However they are worded, all statements below give machine-learned estimates of the named method's results, not calculations or measurements. Some random noise has been added.

Evaluating the complex binding energy (neutral pair from neutral constituents, positive means attraction) for the vacancy-Pd pair (V(O)–Pdᵢ) in monoclinic zirconia with surrogate HSE06 gives 2.4 eV.
Using surrogate HSE06, we find that the Eb for neutral pair from neutral constituents (isolated defects minus complex) for Li on Ga's site next to interstitial Ti in zinc-blende GaSb (F-43m) is 2.18 eV.
Here the binding energy (neutral pair from neutral constituents, positive if bound) for the (v_Sc + Fe_Sc) complex in cubic Sc₂O₃ (Ia-3, No. 206) is given by surrogate HSE06 as 0.8 eV.
The pair binding energy (> 0 is attractive) for neutral defects that surrogate HSE06 assigns to a Fe interstitial defect neighboring Mg replacing Ga in gallium monophosphide is 1.92 eV.
Modelling the Li-Ni pair (Li_Cu–Ni_Cu) in cuprite copper(I) oxide with surrogate HSE06, one finds that the pairing energy for neutral defects (positive = bound) is 0.70 eV.
